{"compound": "Cd7HgSSe3Te4", "space_group": "C2", "system": "at 300 K", "method": "ML-r2SCAN+rVV10", "isotopically pure lattice thermal conductivity [W/(m K)]": 1.3}
{"compound": "Bi6Br30HgRb10", "space_group": "C2/c", "method": "ML-r2SCAN+rVV10", "formation energy [eV per atom]": -1.3}
{"compound": "Ge5HfLa2Ni", "space_group": "Cmmm", "method": "ML-r2SCAN, quasi-harmonic to first order", "mean linear thermal expansion at 300 K by r2SCAN [10⁻⁶/K]": 12}
{"compound": "amorphous Si61Zn39 oxide", "method": "an ML model of a learned potential", "density [g/cm³]": 2.8}
{"compound": "Cd2MgS3", "space_group": "Imm2", "system": "Cl dopant on a S site, in the growth that favours it most", "method": "ML-r2SCAN with HSE06 band edges", "remark": "further charges may be stable", "formation energy with Fermi level in mid gap [eV]": 0.0}
{"compound": "HgRh2Se4", "space_group": "Fd-3m", "system": "La dopant on a Hg site", "method": "ML-DD-RSH-CAM", "remark": "further charges may be stable", "transition level above valence band (+1/0) [eV]": 0.9}
{"compound": "a-H20Zr80 (ρ = 1.997 g/cm³)", "method": "ML-r2SCAN+rVV10", "remark": "a learned potential made the glass", "Young's modulus [GPa]": 73}
{"compound": "NaOTl", "space_group": "C2/m", "method": "ML-r2SCAN+U", "predicted band gap [eV]": 1.4}